formula & space group & system & functional & remark & result \\
\hline
rhombohedral VSeS & R3m & - & ML-HSE06+D3 & - & estimated electronic band gap 0.48 eV \\
monoclinic Y$_{2}$Ag$_{2}$Se$_{3}$S & C2/c & - & ML-r2SCAN+rVV10 & without LO-TO splitting & top zone-centre optical mode 271 cm^-1 \\
cubic Rb$_{2}$LiMoF$_{6}$ & Fm$\bar{3}$m & - & ML-DFT-HSE06 & - & estimated electronic band gap 4.66 eV \\
Rb2GdThO3N & R3m & - & ML-r2SCAN+rVV10 & - & m$_{h}$* 2.72 m_0 \\
cubic KBr (100)/hexagonal MoSe$_{2}$ (0001) heterointerface & - & - & ML-r2SCAN+rVV10 with HSE06 band edges & - & ΔE$_{v}$ (KBr relative to MoSe$_{2}$) -1.38 eV \\
amorphous Ti52Ba24P24 oxide & - & - & ML-r2SCAN+rVV10 & a learned potential made the glass & density 3.99 g/cm3 \\
cubic NbRhSn & F$\bar{4}$3m & Zn interstitial ($\mathrm{Zn_{i}}$) & an ML model of the study of a defect (r2SCAN+rVV10, against HSE06's band edges) & further charges may be stable & formation energy of the defect with the Fermi level at mid-gap, under growth conditions that favour it 1.93 eV \\
monoclinic FeVS$_{4}$ & Cc & - & ML-DFT-r2SCAN & - & bulk modulus B 40.2 GPa \\
amorphous As73La23Ti4 oxide & - & - & ML-DFT-HSE06 & a learned potential made the glass & estimated E$_{g}$ (with band tails) 4.66 eV \\
SrCdOS & P63mc & - & ML-DFT-HSE06 & - & estimated electronic band gap 3.03 eV \\
a-Ga–Ge–As–Te–Se (7 at.% Ga, 32 at.% Ge, 10 at.% As, 18 at.% Te and 33 at.% Se) & - & - & ML-r2SCAN+D3 & a learned potential made the glass & ΔE$_{form}$ -0.11 eV atom⁻¹ \\
tetragonal ErMnAlVZn$_{2}$Cu & I4mm & - & ML-DFT-r2SCAN & - & free-carrier plasma frequency 3.00 eV \\
crystalline Mo$_{3}$Ti gate electrode on a-SiO$_{2}$ & - & - & ML-DFT-r2SCAN & a learned potential made the glass; this method failed a lab check & effective work function of the metal on the dielectric 4.10 eV \\
SrTiTeO6 & P-31c & - & ML-DFT-r2SCAN & without LO-TO splitting & top zone-centre optical mode 715 cm^-1 \\
cubic Fe$_{2}$TiSc(110) surface & Fm$\bar{3}$m & - & ML-RPBE & - & OH adsorption energy (RPBE) -1.75 eV \\
orthorhombic Y$_{3}$Sc$_{2}$Al$_{2}$Sn$_{3}$ & Cmmm & - & ML-DFT-r2SCAN & - & ΔH$_{f}$ -0.70 eV atom⁻¹ \\
crystalline CuIr gate electrode on a-Al$_{2}$O$_{3}$, with 7 interfacial O atoms per nm² & - & - & ML-DFT-r2SCAN & a learned potential made the glass; this method failed a lab check & effective work function of the metal on the dielectric 6.36 eV \\
crystalline Lu$_{3}$Mg gate electrode on a-HfSiO$_{4}$ & - & - & ML-DFT-r2SCAN & a learned potential made the glass; this method failed a lab check & effective work function of the metal on the dielectric 3.65 eV \\
In$_{0.3125}$Ga$_{0.6875}$N/Mg$_{0.3125}$Cd$_{0.125}$Zn$_{0.5625}$O heterojunction (substrate: Al$_{0.5625}$Ga$_{0.4375}$N(10$\bar{1}$0)) & - & - & ML-HSE06+SOC & this method failed a lab check & ΔE$_{v}$ (In$_{0.3125}$Ga$_{0.6875}$N relative to Mg$_{0.3125}$Cd$_{0.125}$Zn$_{0.5625}$O) 0.52 eV \\
Ru$_{3}$Mg gate electrode on a-HfO$_{2}$ & - & - & ML-DFT-r2SCAN & a learned potential made the glass; this method failed a lab check & effective work function of the metal on the dielectric 3.62 eV \\
TiCrMn2 & Imm2 & (211) surface & ML-DFT-r2SCAN & - & work function Φ 3.89 eV \\
orthorhombic RbCsTe & Pnma & native Te interstitial ($\mathrm{Te_{i}}$) & ML-r2SCAN+rVV10 with HSE06 band edges & further charges may be stable & (1+/0) CTL above the VBM 0.39 eV \\
Ba5(PO4)3Br & P63/m & - & ML-DFT-r2SCAN & - & electron band mass 0.52 m_0 \\
cubic Zr$_{2}$GeN$_{4}$ & Fd$\bar{3}$m & - & ML-DFT-r2SCAN & - & bulk modulus B 219 GPa \\
rhombohedral Hg$_{3}$CdRu$_{4}$O$_{14}$ & R$\bar{3}$m & neutral vacancy on the O sublattice ($\mathrm{V_{O}}$), O-rich & ML-DFT-r2SCAN & - & formation energy 1.08 eV \\
a-Lu$_{0.37}$Sn$_{0.36}$In$_{0.27}$O$_{x}$ & - & - & ML-r2SCAN with HSE06's shift & a learned potential made the glass; this method failed a lab check & estimated Tauc gap 2.95 eV \\
amorphous Ge63Zr26Ga7C4 & - & - & ML-DFT-r2SCAN & a learned potential made the glass; the modulus is about 15% above a fully relaxed glass's & elastic modulus 93 GPa \\
CaTa gate electrode on a-ZrO$_{2}$ & - & - & ML-DFT-r2SCAN & a learned potential made the glass & ideal work of separation with unrelaxed surfaces 3.24 J/m² \\
orthorhombic ZrMnGe$_{2}$ & Pmmn & - & ML-DFT-HSE06 & - & estimated electronic band gap 0.00 eV \\
Zr4GaN2 & Cmcm & - & ML-DFT-r2SCAN & - & electron-phonon resistivity at 300 K 40.3 μΩ-cm \\
In$_{0.375}$Al$_{0.25}$Ga$_{0.375}$As/AlAs$_{0.5}$Sb$_{0.5}$ heterojunction (substrate: GaAs(001)) & - & - & ML-HSE06+SOC & this method failed a lab check & ΔE$_{v}$ (In$_{0.375}$Al$_{0.25}$Ga$_{0.375}$As relative to AlAs$_{0.5}$Sb$_{0.5}$) -0.23 eV \\
hexagonal RbLaGeSe$_{4}$ & P6$_{3}$ & - & ML-r2SCAN+rVV10 & - & ΔH$_{f}$ -1.38 eV atom⁻¹ \\